Estimated by a model fitted to DFT

compound & method & remark & work of separation W$_{sep}$ [J/m²] \\
\hline
silica(001) [I$\bar{4}$2d]/trigonal praseodymium(III) oxide (0001) stack & ML-predicted r²SCAN+rVV10 & - & 2.41 \\
H-phase Ti$_2$AlN(0001)/tetragonal bismuth oxychloride (001) stack & ML-predicted r²SCAN+rVV10 & this method failed a lab check: work of separation & 1.79 \\
hexagonal Pt$_2$B(10$\bar{1}$0)/trigonal Ti$_6$O(0001) stack & ML-predicted r²SCAN+rVV10 & - & 5.53 \\
antifluorite diiridium phosphide (100)/cubic lanthanum tristannide (100) stack & ML-predicted r²SCAN+rVV10 & - & 3.59 \\
hexagonal Ta$_2$AlC(0001)/cubic iridium(110) stack & ML-predicted r²SCAN+rVV10 & - & 6.83 \\
P6222 NbSi2(10-11) on P63/mmc Co(10-10) & ML-predicted r²SCAN+rVV10 & - & 4.34 \\
Fm-3m ScB12(110) on Fm-3m Yb(100) & ML-predicted r²SCAN+rVV10 & - & 3.18 \\
cubic Laves phase ZrW$_2$(110)/rutile-type ruthenium dioxide (100) stack & ML-predicted r²SCAN+rVV10 & - & 6.1 \\
orthorhombic BaPd(010)/cubic Nb$_3$Pt(100) stack & ML-predicted r²SCAN+rVV10 & - & 1.99 \\
tetragonal iron platinum (001)/tetragonal dimolybdenum boride (211) stack & ML-predicted r²SCAN+rVV10 & - & 5.08 \\
CaF2-type nickel disilicide (111)/CuAu-I-type platinum manganese (110) stack & ML-predicted r²SCAN+rVV10 & - & 3.19 \\
tetragonal chromium dioxide (101)/hexagonal ZrNi$_3$(0001) stack & ML-predicted r²SCAN+rVV10 & - & 3.11 \\
hexagonal tantalum disilicide (10$\bar{1}$0)/orthorhombic silver thiophosphate (100) stack & ML-predicted r²SCAN+rVV10 & this method failed a lab check: work of separation & 1.65 \\
P63/mmc PtSn(10-10) on P-3m1 CaZn2As2(0001) & ML-predicted r²SCAN+rVV10 & this method failed a lab check: work of separation & 1.04 \\
tetragonal iron platinum (100)/cubic zirconium oxysulfide (110) stack & ML-predicted r²SCAN+rVV10 & this method failed a lab check: work of separation & 1.72 \\
bct indium(110)/hexagonal Pd$_2$Ge(10$\bar{1}$0) stack & ML-predicted r²SCAN+rVV10 & - & 2.46 \\
rhombohedral cesium oxide (10$\bar{1}$4)/B1 magnesium oxide (100) stack & ML-predicted r²SCAN+rVV10 & - & 0.58 \\
face-centered cubic gold(100)/cubic iron(111) stack & ML-predicted r²SCAN+rVV10 & - & 3.34 \\
rhombohedral thallium antimony telluride (0001)/orthorhombic YCuS$_2$(001) stack & ML-predicted r²SCAN+rVV10 & - & 0.35 \\
Im-3m Fe(110) on Pmc21 AlInN2(100) [wurtzite (11-20)] & ML-predicted r²SCAN+rVV10 & this method failed a lab check: work of separation & 2.32 \\
R-3m RbTmS2(0001) on P2/c ZnWO4(110) & ML-predicted r²SCAN+rVV10 & - & 0.5 \\
Pm-3m Ni3Si(100) on Fm-3m ZrB12(100) & ML-predicted r²SCAN+rVV10 & - & 5.06 \\
osmium(0001) bonded to BaO-terminated barium stannate (001) (cubic perovskite type) & ML-predicted r²SCAN+rVV10 & this method failed a lab check: a work of adhesion's change between two substrates & 0.76 \\
half-Heusler LiAlGe(110)/orthorhombic AlO$_2$H(100) stack & ML-predicted r²SCAN+rVV10 & - & 0.82 \\